Learned estimates of DFT results for real and hypothetical materials (not first-principles results):

When NaNp2Mn2AgF12 (P-31c) is calculated with ML-r2SCAN+rVV10, the average electron effective mass is 5 m_e.